| Formula | Space group | Functional | Width of hyperbolic range [eV] |
|---|---|---|---|
| NbCr$_2$Si$_6$Pd$_9$ | P$\bar{3}$1m, No. 162 | ML-DFT-r2SCAN | 0.000 |
| Nb2VCo9 | P4/mmm | ML-DFT-r2SCAN | 0.000 |
| LaRhAl | C2/m, No. 12 | ML-DFT-r2SCAN | 0.000 |
| Ir2PtNi2 | I422 | ML-DFT-r2SCAN | 0.000 |
| Y$_2$FePt | Pmn2$_1$, No. 31 | ML-DFT-r2SCAN | 0.000 |
| Y3Cu4Ge4 | Immm | ML-DFT-r2SCAN | 0.000 |
| InMgAgSb2 | I-4m2 | ML-r2SCAN+rVV10 | 0.000 |
| Au$_4$SIn$_4$ | I4/mmm, No. 139 | ML-DFT-r2SCAN | 0.000 |
| Sr$_2$InGe | Amm2, No. 38 | ML-DFT-r2SCAN | 0.442 |
| TiNiSb$_2$ | P4/nmm, No. 129 | ML-DFT-r2SCAN | 0.000 |
| InNb$_6$Hf$_3$O$_5$ | P$\bar{6}$, No. 174 | ML-DFT-r2SCAN | 0.004 |
| Zr$_4$AuSiC$_2$ | P$\bar{6}$m2, No. 187 | ML-DFT-r2SCAN | 0.000 |
| Sr$_3$Sb$_4$Ga$_4$ | Immm, No. 71 | ML-DFT-r2SCAN | 0.025 |
| Mg$_2$Co$_2$Ga | C2/c, No. 15 | ML-DFT-r2SCAN | 0.000 |
| Pd$_2$PAl | P4/mmm, No. 123 | ML-DFT-r2SCAN | 0.000 |
| Zr3W | Imm2 | ML-DFT-r2SCAN | 0.000 |
| Zr$_2$Sc$_{14}$Zn$_7$Ga | C2/m, No. 12 | ML-DFT-r2SCAN | 0.000 |
| Ni3Cu2Hg2 | C2/m | ML-DFT-r2SCAN | 0.000 |
| MgAgZn | Imma | ML-DFT-r2SCAN | 0.000 |
| La6Ga12Ni9P2Se | R3m | ML-DFT-r2SCAN | 0.000 |
| Zr$_2$Pd$_3$Cd | P4mm, No. 99 | ML-DFT-r2SCAN | 0.000 |
| Sr$_2$La$_4$CuPdPt$_{16}$ | P$\bar{4}$2$_1$m, No. 113 | ML-DFT-r2SCAN | 0.000 |
| Ti$_3$Rh$_4$C | R$\bar{3}$m, No. 166 | ML-DFT-r2SCAN | 0.000 |
| In3Ru5P4 | Pm | ML-DFT-r2SCAN | 0.000 |